Wherever a method is named below, the value is a machine-learned estimate of what it would give, not a calculation or measurement. Some random noise has been added.

Surrogate HSE06 E$_{b}$ (neutral defects, positive if bound) for the Ni$_\text{Si}$-Ti$_\text{Si}$ associate in Si$_{2}$N$_{2}$O (Cmc2$_{1}$): 0.8 eV.
The value we adopt for the surrogate HSE06 association energy (neutral defects, isolated defects minus complex) of a carbon interstitial complexed with rhenium at the titanium position in rutile TiO2 (P42/mnm, #136) is 0.1 eV.
Evaluating the binding energy of the complex for neutral defects (> 0 is attractive) for P on As's site next to interstitial Ta in cubic BAs (F-43m) with surrogate HSE06 gives about 1.15 eV.
With exchange and correlation described by surrogate HSE06, the pair binding energy (positive = bound) for neutral defects for the Na-S pair (Na_{i}–S_{i}) in h-boron nitride is 4.0 eV.
The table lists the surrogate HSE06 binding energy (positive = bound) for neutral pair from neutral constituents for the Mn_W–Cuᵢ pair in 2H-WSe₂ as about 0.96 eV.
Turning to Ca on Ge's site next to Cl on O's site in rutile GeO2 (P42/mnm), the surrogate HSE06 E_bind (energy cost of separating the pair) for neutral defects amounts to 3.8 eV.
In this work, the complex binding energy (neutral defects, energy cost of separating the pair) for iron substituting for aluminum adjacent to bismuth substituting for aluminum in theta-aluminum(III) oxide at the surrogate HSE06 level is 1.2 eV.
If you need the complex binding energy (positive means attraction) for neutral defects for W in an interstitial position next to a substitutional S impurity at the As site (W<sub>i</sub>–S<sub>As</sub>) in zinc-blende AlAs (F-43m), surrogate HSE06 gives 0.2 eV.
The surrogate HSE06 number for the pair binding strength (energy by which the neutral pair lies below its separate neutral constituents) of one nickel atom adsorbed on the sheet trapped at an empty Mo lattice site in monolayer MoS2 is 4.3 eV.
